{"formula": "AlAs/Al0.9375Ga0.0625As0.375P0.625 interface, (110) orientation, at the in-plane lattice constant of GaAs", "xc": "ML-HSE06 + spin-orbit coupling", "remark": "this method failed a lab check", "conduction band discontinuity ΔEc (positive if higher in Al0.9375Ga0.0625As0.375P0.625) [eV]": -0.2}